ML estimates for possibly hypothetical materials:

* PbSnO3/Ba0.5Pb0.5TiO3 on LSAT(001): an ML model of a dielectric-dependent hybrid + spin-orbit coupling (remark: this method failed a lab check) valence band offset ΔEv (positive if lower in the second layer) -0.51 eV
* lanthanum lutetium oxide/Ba0.5Sr0.5ZrO3 heterojunction, (001) orientation, at the in-plane lattice constant of SrHf0.75Ti0.25O3: an ML model of a dielectric-dependent hybrid + spin-orbit coupling (remark: this method failed a lab check) valence band offset ΔEv (positive if lower in the second layer) 0.87 eV
* β-Ga2O3/β-Al0.25Ga1.75O3 heterojunction, (001) orientation, at the in-plane lattice constant of β-Al0.5In0.5GaO3: an ML model of a dielectric-dependent hybrid + spin-orbit coupling (remark: this method failed a lab check) valence band offset ΔEv (positive if lower in the second layer) 0.00 eV
* barium titanate/Sr0.5Pb0.5Sn0.75Ti0.25O3 heterojunction, (001) orientation, at the in-plane lattice constant of NaTa0.5Sb0.5O3: an ML model of a dielectric-dependent hybrid + spin-orbit coupling (remark: this method failed a lab check) valence band offset ΔEv (positive if lower in the second layer) -0.54 eV
* Ba0.5Sr0.5Zr0.25Sn0.75O3/Ca0.5Pb0.5Sn0.25Ti0.75O3 heterojunction, (001) orientation, at the in-plane lattice constant of LaAl0.75Sc0.25O3: an ML model of a dielectric-dependent hybrid + spin-orbit coupling (remark: this method failed a lab check) valence band offset ΔEv (positive if lower in the second layer) -1.89 eV
* LaAl0.75Sc0.25O3/BaHf0.75Sn0.25O3 heterojunction, (001) orientation, at the in-plane lattice constant of SrTiO3: an ML model of a dielectric-dependent hybrid + spin-orbit coupling (remark: this method failed a lab check) valence band offset ΔEv (positive if lower in the second layer) 0.43 eV
* β-Al0.25In0.25Ga1.5O3/β-Al1.25Ga0.75O3 heterojunction, (010) orientation, at the in-plane lattice constant of β-Y2O3: an ML model of a dielectric-dependent hybrid + spin-orbit coupling (remark: this method failed a lab check) valence band offset ΔEv (positive if lower in the second layer) 0.11 eV
* β-Al0.25Ga1.75O3/β-Ga2O3 on β-Al1.25In0.25Ga0.5O3(010): an ML model of a dielectric-dependent hybrid + spin-orbit coupling (remark: this method failed a lab check) valence band offset ΔEv (positive if lower in the second layer) 0.03 eV